Machine-learning estimates, not calculations

{"formula": "monoclinic ZrO2", "sg": "P21/c", "case": "Ge on Zr's site next to interstitial Cu", "xc": "surrogate HSE06", "remark": "shallow levels aren't counted", "transition level below conduction band (+2/+1) [eV]": 2.77}
{"formula": "monoclinic Ga2O3", "case": "Mo-Sn pair (Mo_Ga–Sn_Ga)", "xc": "ML-estimated HSE06", "remark": "shallow levels aren't counted", "transition level below conduction band (+3/+2) [eV]": 2.47}
{"formula": "α-quartz SiO2", "case": "Mg-O pair (Mg_Si–O_i)", "xc": "ML-predicted HSE06", "remark": "shallow levels aren't counted", "transition level below conduction band (0/-1) [eV]": 5.12}
{"formula": "polar orthorhombic HfO2", "sg": "Pca21, #29", "case": "Sn-Ta pair (Sn_Hf–Ta_Hf)", "xc": "surrogate HSE06", "remark": "shallow levels aren't counted", "transition level below conduction band (-2/-3) [eV]": 0.64}
{"formula": "GaN", "case": "Na-Co pair (Na_Ga–Co_i)", "xc": "estimated HSE06", "remark": "shallow levels aren't counted", "transition level below conduction band (+1/0) [eV]": 2.06}
{"formula": "HfZrO4", "sg": "Pc, #7", "case": "Ga-Cu pair (Ga_Hf–Cu_i), atomically ordered alloy", "xc": "ML-HSE06", "remark": "shallow levels aren't counted", "transition level below conduction band (+1/0) [eV]": 2.92}
{"formula": "Si", "case": "Se-Fe pair (Se_Si–Fe_i)", "xc": "ML-predicted HSE06", "remark": "shallow levels aren't counted", "transition level below conduction band (+1/0) [eV]": 0.38}
{"formula": "InGaZnO4", "sg": "P2/m, #10", "case": "Al-Be pair (Al_In–Be_Zn), atomically ordered alloy", "xc": "surrogate HSE06", "remark": "shallow levels aren't counted", "transition level below conduction band (+1/0) [eV]": 2.59}
{"formula": "hexagonal La2O3", "sg": "P-3m1", "case": "Be on La's site next to Sn on La's site", "xc": "estimated HSE06", "remark": "shallow levels aren't counted", "transition level below conduction band (+3/+2) [eV]": 4.95}
{"formula": "C", "sg": "Fd-3m, #227", "case": "Fe-Na pair (Fe_i–Na_i)", "xc": "ML-estimated HSE06", "remark": "shallow levels aren't counted", "transition level below conduction band (0/-1) [eV]": 0.31}
{"formula": "h-BN", "sg": "P63/mmc", "case": "As on N's site next to Fe on B's site", "xc": "estimated HSE06", "remark": "shallow levels aren't counted", "transition level below conduction band (0/-1) [eV]": 1.95}
{"formula": "theta-Al2O3", "sg": "C2/m, #12", "case": "C-Ca pair (C_O–Ca_Al)", "xc": "estimated HSE06", "remark": "shallow levels aren't counted", "transition level below conduction band (0/-1) [eV]": 3.2}